Estimated by a model fitted to DFT

{"compound": "face-centered cubic Ag(111) on an orthorhombic InI(001) substrate", "method": "ML-estimated r2SCAN+rVV10", "remark": "this method failed a lab check: work of separation", "work of separation (WoS) [J/m^2]": 0.69}
{"compound": "hexagonal Zr(0001) on a trigonal IrGe4(0001) substrate", "method": "ML-estimated r2SCAN+rVV10", "work of separation (WoS) [J/m^2]": 3.87}
{"compound": "orthorhombic Ru2Si(001) on a cubic GaN(110) substrate", "method": "ML-estimated r2SCAN+rVV10", "remark": "this method failed a lab check: work of separation", "work of separation (WoS) [J/m^2]": 2.55}
{"compound": "cubic HfRu(110) on a cubic PbSe(100) substrate", "method": "ML-estimated r2SCAN+rVV10", "remark": "this method failed a lab check: work of separation", "work of separation (WoS) [J/m^2]": 2.08}
{"compound": "trigonal Ni2In3(01-11) on a bcc K(110) substrate", "method": "ML-estimated r2SCAN+rVV10", "work of separation (WoS) [J/m^2]": 1}
{"compound": "tetragonal Ti5Si4(001) on an α-Ta(100) substrate", "method": "ML-estimated r2SCAN+rVV10", "work of separation (WoS) [J/m^2]": 4.33}
{"compound": "tetragonal CuAl2(211) on a TiSi2(001) [Cmcm] substrate", "method": "ML-estimated r2SCAN+rVV10", "work of separation (WoS) [J/m^2]": 2.41}
{"compound": "I4/mmm Pt2Si(112) on Pmmn CuTe(001)", "method": "ML-estimated r2SCAN+rVV10", "work of separation (WoS) [J/m^2]": 0.94}